SiRuIrP2 [#119]
functional: ML-r2SCAN
interband ε2 (5 eV): 14

Tm3Ir3Sn8 [#71]
functional: ML-r2SCAN
interband ε2 (5 eV): 10

Sc6SnAs2Te3 [#12]
functional: ML-r2SCAN
interband ε2 (5 eV): 9

La2Pt2Zn3 [#12]
functional: ML-r2SCAN
interband ε2 (5 eV): 7.5

Mo7Rh6B8 [P6/m]
functional: ML-r2SCAN
interband ε2 (5 eV): 11

VCrPd [#129]
functional: ML-r2SCAN
interband ε2 (5 eV): 9

Y2Sb3Ir [#99]
functional: ML-r2SCAN
interband ε2 (5 eV): 9

Ca2AgAu3Ga4 [#115]
functional: ML-r2SCAN
interband ε2 (5 eV): 6.0

La3ScGa2O3 [#129]
functional: ML-r2SCAN
interband ε2 (5 eV): 5.2

SrRhAgGe2 [I-4m2]
functional: ML-r2SCAN
interband ε2 (5 eV): 6.4

VNi4In6 [#146]
functional: ML-r2SCAN
interband ε2 (5 eV): 8.4

Ca3In15B2Pt5Rh6 [#44]
functional: ML-r2SCAN
interband ε2 (5 eV): 7.4

ScRh2Ge2 [#139]
functional: ML-r2SCAN
interband ε2 (5 eV): 8.0

Ca2Ga6Ge [#164]
functional: ML-r2SCAN
interband ε2 (5 eV): 5.2

La4Co2Ni5 [#6]
functional: ML-r2SCAN
interband ε2 (5 eV): 6.5

CaRuC [#189]
functional: ML-r2SCAN
interband ε2 (5 eV): 6.3

BaRu4Pt4 [I4/m]
functional: ML-r2SCAN
interband ε2 (5 eV): 6.3

AgZn2In2 [#15]
functional: ML-r2SCAN
interband ε2 (5 eV): 1.8

Ca3Ga4Al7 [C2/m]
functional: ML-r2SCAN
interband ε2 (5 eV): 4.7

Ni2TiTe3 [#11]
functional: ML-r²SCAN+rVV10
interband ε2 (5 eV): 6.8

PtPd2Au [#12]
functional: ML-r2SCAN
interband ε2 (5 eV): 4.7

MgHf3 [#63]
functional: ML-r2SCAN
interband ε2 (5 eV): 6.4

Cu3Ag15Ir4Pt8 [P-3m1]
functional: ML-r2SCAN
interband ε2 (5 eV): 4.9

Sc6As3C2S [#12]
functional: ML-r2SCAN
interband ε2 (5 eV): 8.2